Estimated by a model fitted to DFT

| crystal | method | remark | result |
|---|---|---|---|
| Zn(0001) on BeO(10−10) (wurtzite structure) | ML-r2SCAN+rVV10 | this method failed a lab check: a work of adhesion's change between two substrates | ideal work of separation (W_sep) 0.4 J/m^2 |
| Mo₃Si(111) covered by MoSi₂(110) | ML-r2SCAN+rVV10 | - | separation work 4.1 J/m^2 |
| YTaO₄(001) covered by Mo₅Ge₃(101) | ML-r2SCAN+rVV10 | this method failed a lab check: work of separation | separation work 1.7 J/m^2 |
| I41/a SrMoO4(001) on Pnma Bi2S3(100) | ML-r2SCAN+rVV10 | - | separation work 0.3 J/m^2 |
| R-3m Sr2NI(10-14) on Pm-3m KHgF3(110) | ML-r2SCAN+rVV10 | - | separation work 1.4 J/m^2 |
| SiS₂(010) covered by K₂MgH₄(001) | ML-r2SCAN+rVV10 | - | separation work 0.2 J/m^2 |
| ScRh₃(110) covered by LaMg₃(100) | ML-r2SCAN+rVV10 | - | separation work 3.9 J/m^2 |
| AlN(101̄0) covered by KAlF₄(001) | ML-r2SCAN+rVV10 | - | separation work 0.4 J/m^2 |
| P63/mmc Zr(10-10) on Im-3m Li(110) | ML-r2SCAN+rVV10 | - | separation work 1.7 J/m^2 |
| NaF(100) covered by TiSi₂(010) (Cmcm) | ML-r2SCAN+rVV10 | this method failed a lab check: work of separation | separation work 0.6 J/m^2 |
| KHgF₃(110) covered by CsCuO(010) | ML-r2SCAN+rVV10 | - | separation work 0.7 J/m^2 |
| NaF(100) covered by CrO₂(100) | ML-r2SCAN+rVV10 | this method failed a lab check: work of separation | separation work 0.5 J/m^2 |
| Re(0001) covered by HfH₂(112) | ML-r2SCAN+rVV10 | - | separation work 3.5 J/m^2 |
| Pm-3m ScAl3(110) on Fm-3m Ag(100) | ML-r2SCAN+rVV10 | - | separation work 2.3 J/m^2 |
| Fm-3m TiC(100) on Fm-3m NdSe(100) | ML-r2SCAN+rVV10 | - | separation work 1.6 J/m^2 |
| NbTe₂(201̄) covered by NiGe(001) | ML-r2SCAN+rVV10 | - | separation work 0.8 J/m^2 |